# Properties predicted by machine learning for known or invented materials (not simulated directly)

We ran ML-DFT-r2SCAN on Ag3CuS2 (space group I41/a) and found that its effective mass of electrons is 0.39 m₀. We ran ML-r2SCAN+U on MgNbNiO5 (space group P42/mnm) and found that its effective mass of electrons is 2.33 m₀. We ran ML-r2SCAN+U+rVV10 on orthorhombic Br2 Cr1 O2 Sc1 (space group Pmm2, no. 25) and found that its effective mass of electrons is 1.58 m₀. We ran ML-r2SCAN+rVV10 on F12H11ClAs2O8 (space group C2/c) and found that its effective mass of electrons is 1.39 m₀. When triclinic Lu2 Mn1 O6 Ti1 (space group P1, no. 1) is calculated with ML-r2SCAN+U, the effective mass of electrons is 9.1 m₀. We ran ML-r2SCAN+rVV10 on orthorhombic Al2 S2 Se1 (space group Imm2, no. 44) and found that its effective mass of electrons is 0.43 m₀. We ran ML-DFT-r2SCAN on monoclinic Ca1 H2 O2 (space group C2/c, no. 15) and found that its effective mass of electrons is 0.52 m₀. We ran ML-r2SCAN, without spin-orbit coupling, over all directions on Na2PbS2 (space group P-3) and found that its effective mass of electrons is 0.48 m₀. We ran ML-DFT-r2SCAN on monoclinic Na3 Np1 O6 Sr2 (space group C2/m, no. 12) and found that its effective mass of electrons is 18.1 m₀. When C16H17NO5 (space group P-1) is calculated with ML-r2SCAN+rVV10, the effective mass of electrons is 8.3 m₀. When Na5NbO4F2 (space group Pnma) is calculated with ML-DFT-r2SCAN, the effective mass of electrons is 0.69 m₀. We ran ML-DFT-r2SCAN on orthorhombic N2 Nb1 O1 Y1 (space group Pmc21, no. 26) and found that its effective mass of electrons is 0.99 m₀. When monoclinic Ga3 S7 (space group Cm, no. 8) is calculated with ML-r2SCAN+rVV10, the effective mass of electrons is 1.13 m₀. We ran ML-r2SCAN+rVV10 on monoclinic Ag2 Br12 Ca4 Li1 Na1 (space group C2/m, no. 12) and found that its effective mass of electrons is 0.40 m₀. We ran ML-DFT-r2SCAN on orthorhombic Al2 O5 Si1 (space group Pnma, no. 62) and found that its effective mass of electrons is 0.43 m₀. We ran ML-r2SCAN+rVV10 on orthorhombic Cd1 O2 Pb1 (space group Pbcn, no. 60) and found that its effective mass of electrons is 0.55 m₀. When Y8Er4Cr9Ni3O36 (space group P1) is calculated with ML-r2SCAN+U, the effective mass of electrons is 8.4 m₀. When triclinic Ca23 Hf1 O48 Po1 W7 (space group P-1, no. 2) is calculated with ML-DFT-r2SCAN, the effective mass of electrons is 2.60 m₀. When cubic Ge1 Hf3 S8 (space group P-43m, no. 215) is calculated with ML-DFT-r2SCAN, the effective mass of electrons is 0.45 m₀. When orthorhombic Mn1 O7 Sc3 (space group Pca21, no. 29) is calculated with ML-r2SCAN+U, the effective mass of electrons is 5.3 m₀. When tetragonal Al1 Cu1 O6 Te1 (space group P42nm, no. 102) is calculated with ML-DFT-r2SCAN, the effective mass of electrons is 6.3 m₀. We ran ML-r2SCAN+rVV10, without spin-orbit coupling, over all directions on Na2AgBrF2 (space group P63mc) and found that its effective mass of electrons is 0.49 m₀. When monoclinic C10H19PbO (space group P21, no. 4) is calculated with ML-r2SCAN+rVV10, the effective mass of electrons is 2.53 m₀. We ran ML-r2SCAN+rVV10 on hexagonal Br10 Cl1 Cs4 I1 Sn2 (space group P-62m, no. 189) and found that its effective mass of electrons is 0.44 m₀. When monoclinic O8 Pb1 W2 (space group C2/c, no. 15) is calculated with ML-r2SCAN, without spin-orbit coupling, over all directions, the effective mass of electrons is 1.11 m₀. When Ba2H2CSeF4 (space group F-43m) is calculated with ML-r2SCAN+rVV10, the effective mass of electrons is 1.10 m₀. When orthorhombic As8 Ba1 Mg5 Sr5 (space group P2221, no. 17) is calculated with ML-r2SCAN+rVV10, the effective mass of electrons is 0.57 m₀. When monoclinic Co2 Mn2 O15 P2 Rb4 (space group P21/c, no. 14) is calculated with ML-DFT-r2SCAN, the effective mass of electrons is 11.5 m₀. When triclinic Al7 O24 Sb1 Y8 (space group P-1, no. 2) is calculated with ML-DFT-r2SCAN, the effective mass of electrons is 2.8 m₀. We ran ML-r2SCAN+U on SrCr3(P2O7)2 (space group P21/c) and found that its effective mass of electrons is 26.9 m₀. When cubic Ac2 Ca1 Mn1 O6 (space group Fm-3m, no. 225) is calculated with ML-r2SCAN+U, the effective mass of electrons is 1.46 m₀. We ran ML-r2SCAN+rVV10 on triclinic Br16 Ce2 Li2 Mo3 Se7 (space group P-1, no. 2) and found that its effective mass of electrons is 18.0 m₀.